# A fitted model's guesses for possibly hypothetical materials

Calculations on Tb₃Al₄Ge₃MoP₈ (P6/mmm) with ML-r2SCAN, quasi-harmonic to first order yield a direction-averaged linear expansion coefficient α_L(300 K) computed with the r2SCAN functional of 7.5 ×10⁻⁶ K⁻¹.
With ML-r²SCAN, we obtain for the lithium gallium aluminum oxide Li₂GaAlO₄ (R3̄m) (T = 300 K) a phonon thermal conductivity of the isotopically pure crystal of 15.7 W/(m·K).
With ML-r²SCAN, we obtain for La₀.₆₅Si₀.₃₅O₁.₃₇N₀.₂ glass (remark: a learned potential made the glass) an energy of formation of -3.18 eV atom⁻¹.
With ML-r2SCAN+rVV10, we obtain for Ge₂₉Si₂₇Te₄₄ glass (at.%) (remark: a learned potential made the glass) a formation energy E_f of 0.09 eV atom⁻¹.
With ML-r2SCAN with HSE06 band edges, we obtain for O-site C (C_O) in barium strontium oxide Ba₃SrO₄ (Cmmm) (defect formation energy minimized over growth conditions) (remark: further charges may be stable) a formation energy with the Fermi level at midgap of 2.40 eV.
Calculations on the (100) surface of GaAl4Sb5 (Imm2) with an ML model of the study of adsorption in HSE06 (starting from r2SCAN's structures) yield a DFT-HSE06 adsorption energy of atomic oxygen of -0.07 eV.
Calculations on Fr₂MoOCl₅ (I4mm) with ML-r2SCAN+U yield an effective mass of electrons of 9.3 m_0.
With ML-HSE06, we obtain for the (112̄) facet of BeAlSiAs₃ (C2) (from the bulk band edges) an ionization potential of 5.56 eV.
Calculations on the interface of Sn₀.₁₂₅Ge₀.₈₇₅ with Ge₀.₃₇₅Si₀.₆₂₅, pseudomorphic on Si₀.₆₂₅Ge₀.₃₇₅(110) with ML-HSE06+SOC (remark: this method failed a lab check) yield a conduction-band edge of the second layer above that of the first layer of 0.15 eV.
With ML-r2SCAN+rVV10 with HSE06 band edges, we obtain for AgScSe₂(101̄2) (P3̄m1) with a MoSe₂(0001) (P6₃/mmc) overlayer a valence-band edge of the film above that of the substrate of -0.18 eV.
Calculations on a dilute In impurity in alpha-Cr with ML-r²SCAN yield a heat of solution with respect to the pure elemental solute of 1.23 eV.
With an ML model of a learned potential, we obtain for Ge₁₃As₂₀Te₃₁Se₃₆ glass (at.%) a dens. of 4.67 g/cc.
With ML-r²SCAN, we obtain for a dilute La impurity in Ca (P6₃/mmc) a heat of solution with respect to the pure elemental solute of 0.50 eV.
With ML-r2SCAN with HSE06 band edges, we obtain for a Ba-site vacancy (V_Ba) in barium strontium platinum oxide Ba₄Sr₈Pt₃O₁₈ (R3̄c) (remark: further charges may be stable) a donor level (+1/0) above E_v of 0.28 eV.
With ML-r²SCAN, we obtain for Ni2RuAl5 (R-3m) a ΔH_f of -0.62 eV atom⁻¹.
With ML-r2SCAN+rVV10, we obtain for Ta(110) on CaSnO3(001) (orthorhombic perovskite structure) (remark: this method failed a lab check) a W_sep of 3.91 J m-2.
With ML-r²SCAN, we obtain for the calcium magnesium silicide CaMg₂Si₃ (Cmcm) a ħω_p of 3.61 eV.
With ML-r²SCAN, we obtain for glassy Co₇₈La₁₅Ca₇ (at.%) (remark: a learned potential made the glass) a formation energy E_f of 0.08 eV atom⁻¹.
With ML-r2SCAN+rVV10, we obtain for Ge₀.₇La₀.₂₃Zr₀.₀₇O₀.₉₆N₀.₆₂ glass (remark: a learned potential made the glass) a formation energy E_f of -1.71 eV atom⁻¹.
Calculations on Hf₀.₈₉Lu₀.₁₁O₀.₇₈N₀.₇₈ glass with ML-r2SCAN with HSE06's shift (remark: a learned potential made the glass; this method failed a lab check) yield an estimated Tauc optical gap of 3.21 eV.
With ML-r2SCAN+rVV10, we obtain for the AlSb(110) (F4̄3m)/PtAs₂(110) (Pa3̄) interface (remark: this method failed a lab check) a W_sep of 1.55 J m-2.
With ML-r2SCAN+rVV10 with HSE06 band edges, we obtain for TaP(001) (I4₁md) on top of SnC(110) (F4̄3m) (remark: this method failed a lab check) an electron Schottky barrier of -0.05 eV.
Calculations on the calcium yttrium iron oxide CaYFe₂O₆ (Ibca) with ML-r²SCAN yield a shear modulus μ of 77 GPa.
With ML-r²SCAN, we obtain for a-HfSiO₄ covered by Cu₃Zn (remark: a learned potential made the glass; this method failed a lab check) an effective workfunction Φ_eff of 4.19 eV.